Crystal  Method  Remark  Work of separation [J m⁻²]
Al₃Sc(111) deposited on TiAl-terminated Ti₃AlC(001)  ML-r²SCAN+rVV10  this method failed a lab check  2.47
Cu₃Au(111) deposited on Al-terminated Ti₃AlC₂(0001)  ML-r²SCAN+rVV10  this method failed a lab check  3.10
Sc(0001) deposited on Sr-terminated SrHfO₃(101)  ML-r²SCAN+rVV10  this method failed a lab check  1.50
Re(0001) deposited on Na₂O(110)  ML-r²SCAN+rVV10  this method failed a lab check  1.34
Ni(111) deposited on Ga-terminated Ti₂GaC(0001)  ML-r²SCAN+rVV10  this method failed a lab check  3.97
Os(0001) deposited on V-terminated V₂AlC(0001)  ML-r²SCAN+rVV10  this method failed a lab check  6.35
Cu3Au(111) on MoN(0001) (δ-MoN structure)  ML-r²SCAN+rVV10  this method failed a lab check  2.39
In(101) deposited on Ti₂N(101)  ML-r²SCAN+rVV10  this method failed a lab check  2.33
TiN(001) deposited on NbN(110)  ML-r²SCAN+rVV10  this method failed a lab check  2.51
NiAl(110) deposited on Si-terminated CoSi(111)  ML-r²SCAN+rVV10  this method failed a lab check  3.11
Ti(0001) deposited on C-terminated Ti₃AlC(111)  ML-r²SCAN+rVV10  this method failed a lab check  5.40
Pd(001) deposited on RuB₂(210)  ML-r²SCAN+rVV10  this method failed a lab check  3.91
Ni(111) deposited on Hf-terminated HfB₂(0001)  ML-r²SCAN+rVV10  this method failed a lab check  5.37
Zr(0001) deposited on Ti-terminated Ti₂AlN(0001)  ML-r²SCAN+rVV10  this method failed a lab check  4.19
Pb(111) deposited on SrSnO₃(001)  ML-r²SCAN+rVV10  this method failed a lab check  0.77
W(110) deposited on TaSi₂(112̄1)  ML-r²SCAN+rVV10  this method failed a lab check  4.78
CuZn(110) deposited on NiGe(111)  ML-r²SCAN+rVV10  this method failed a lab check  2.47
TiAl(101) on ScN(001) (rock salt structure)  ML-r²SCAN+rVV10  this method failed a lab check  1.60
Sr(001) deposited on VC(110)  ML-r²SCAN+rVV10  this method failed a lab check  2.41
CoAl(110) deposited on S-terminated Ti₂SC(0001)  ML-r²SCAN+rVV10  this method failed a lab check  2.18
Nb(110) on Sn-ended CaSnO3(010) (orthorhombic perovskite structure)  ML-r²SCAN+rVV10  this method failed a lab check  3.75
Ta(110) deposited on SrO(110)  ML-r²SCAN+rVV10  this method failed a lab check  1.95
Pb(111) on B-ended HfB2(0001) (aluminium diboride structure)  ML-r²SCAN+rVV10  this method failed a lab check  2.10
Sn(100) deposited on β-silicon nitride-structured Si₃N₄(101̄0)  ML-r²SCAN+rVV10  this method failed a lab check  1.37